Machine-learning estimates, not calculations

| compound | functional | remark | work of separation [J/m²] |
|---|---|---|---|
| P3̄m1 BaMg₂Sb₂(0001)/C2/c Y₂SiO₅(111̄) stack | estimated r2SCAN+rVV10 | - | 1.2 |
| Fm-3m NbN(100) on R-3m HgIn(10-14) | estimated r2SCAN+rVV10 | - | 1.3 |
| Mg(0001) coating on Al-ended 211 MAX-structured Ta₂AlC(0001) | estimated r2SCAN+rVV10 | this method has passed no lab check, and failed one on pairs that react | 1.8 |
| Pm3̄m LaCd(110)/P6₃/mmc V₂AlC(0001) stack | estimated r2SCAN+rVV10 | - | 2.9 |
| F4̄3m ZnTe(110)/R3̄m KDyS₂(101̄4) stack | estimated r2SCAN+rVV10 | - | 0.4 |
| P2₁2₁2 Pd₇Se₄(010)/Pnma FeB(001) stack | estimated r2SCAN+rVV10 | - | 2.7 |
| P-3m1 Ta2C(0001) on Fm-3m ScB12(111) | estimated r2SCAN+rVV10 | - | 8.2 |
| Pm3̄m ScPd₃(110)/P6₃/mcm Hf₅Si₃(101̄1) stack | estimated r2SCAN+rVV10 | - | 4.1 |
| Pm3̄m NbO(100)/P6̄m2 NbN(101̄1) stack | estimated r2SCAN+rVV10 | - | 3.8 |
| P2₁3 PtAl(100)/Fm3̄m YB₁₂(100) stack | estimated r2SCAN+rVV10 | - | 2.5 |
| Pm-3m KMgF3(110) on I-42d ZnGeAs2(110) | estimated r2SCAN+rVV10 | - | 0.6 |
| Im-3m Ta(110) on Pnma Ir2Si(100) | estimated r2SCAN+rVV10 | - | 5.7 |
| Pnma SrH₂(001)/F4̄3m BP(111)B stack | estimated r2SCAN+rVV10 | - | 1.2 |
| C2/m TaSb₂(101̄)/F4̄3m BeS(110) stack | estimated r2SCAN+rVV10 | this method failed a lab check: work of separation | 0.2 |
| Cmcm ZrSi₂(001)/Pnma Pt₃Ge₂(101) stack | estimated r2SCAN+rVV10 | - | 2.7 |
| R3̄m LiPb(011̄2)/Pnma YAlO₃(100) stack | estimated r2SCAN+rVV10 | this method failed a lab check: work of separation | 1.3 |
| Pm-3n Nb3Sn(110) on Pm-3n W(110) | estimated r2SCAN+rVV10 | - | 6.2 |
| C2/m CoGe(001)/P4/nmm LaSF(101) stack | estimated r2SCAN+rVV10 | this method failed a lab check: work of separation | 1.6 |
| Pnma Pt₂Ge₃(100)/I4̄2d AgGaTe₂(110) stack | estimated r2SCAN+rVV10 | this method failed a lab check: work of separation | 1.5 |
| Pm3̄m SrTl(110)/Fm3̄m LaH₂(111) stack | estimated r2SCAN+rVV10 | - | 1 |
| C2/m Pt₃Si(110)/Pm3̄n V₃Sb(110) stack | estimated r2SCAN+rVV10 | - | 5.3 |
| Fm3̄m TiC(100)/Cmcm Pd₃S(111) stack | estimated r2SCAN+rVV10 | - | 2.4 |
| P2₁/m HfSe₃(001)/P4₂/mnm MgF₂(110) stack | estimated r2SCAN+rVV10 | - | 0.2 |
| Pm3̄m HfIr₃(110)/Cmcm BaPd(010) stack | estimated r2SCAN+rVV10 | - | 2.2 |
| Fm3̄m Au(111)/P6₃mc ZnS(101̄0) stack | estimated r2SCAN+rVV10 | this method failed a lab check: work of separation | 0.9 |
| P6₃/mmc NiSb(101̄1)/I4/mcm SrS₂(100) stack | estimated r2SCAN+rVV10 | this method failed a lab check: work of separation | 1.6 |
| Pmmn Cu₃Ge(100)/Pm3̄m PrMg(100) stack | estimated r2SCAN+rVV10 | - | 2.2 |
| Fm-3m BaSe(100) on Pnma Ca2Si(100) | estimated r2SCAN+rVV10 | - | 0.9 |
| Ag(001) coating on orthorhombic perovskite-structured LaGaO₃(100) | estimated r2SCAN+rVV10 | this method failed a lab check: a work of adhesion's change between two substrates | 0.9 |
| I4̄2m Zr₃GeO₈(103)/C2/c LiTa₃O₈(010) stack | estimated r2SCAN+rVV10 | - | 1.6 |
| I4/mcm Hf₂Ge(211)/P4/mmm MnPt(110) stack | estimated r2SCAN+rVV10 | - | 3.7 |
| I4/mmm Ba₄Sb₂O(001)/P2₁/m ZrSe₃(001) stack | estimated r2SCAN+rVV10 | - | 0.7 |